{"compound": "Al6Ni9Si10", "space_group": "R-3m", "system": "(10-17) surface plane", "method": "ML-DFT (r2SCAN)", "work function Φ [eV]": 4.69}
{"compound": "RhTe2–single-layer HfS2 interface", "method": "ML-r2SCAN+rVV10", "unrelaxed work of separation W_sep [J m-2]": 0.26}
{"compound": "zinc-blende lanthanum nitride", "system": "N vacancy", "method": "ML-DD-RSH-CAM", "remark": "further charges may be stable", "trap level E_t − E_v (+/0) [eV]": 2.24}
{"compound": "ordered Hg0.75Cd0.25S", "space_group": "I-42m", "system": "substitutional In impurity at the Cd site", "method": "ML-r2SCAN+rVV10 with HSE06 band edges", "remark": "further charges may be stable", "trap level E_t − E_v (+/0) [eV]": 0.80}
{"compound": "interface between CuPd(110) and tungsten carbide-type TaN(10−10)", "method": "ML-r2SCAN+rVV10", "remark": "this method failed a lab check", "interfacial cleavage energy [J m-2]": 2.29}
{"compound": "glassy Si78Fe12B10 (ρ = 2.314 g/cm³)", "method": "ML-r2SCAN+rVV10", "remark": "a learned potential made the glass", "formation energy relative to the pure elements [eV per atom]": 0.22}
{"compound": "SrRhZn", "space_group": "P4/nmm", "system": "(110) surface", "method": "an ML model of the study of adsorption in HSE06+D4 (starting from r2SCAN's structures)", "OH adsorption energy (HSE06+D4) [eV]": -1.55}
{"compound": "interface between Cu(001) and Ti-ended Ti2AlC(0001)", "method": "ML-r2SCAN+rVV10", "remark": "this method failed a lab check", "interfacial cleavage energy [J m-2]": 4.32}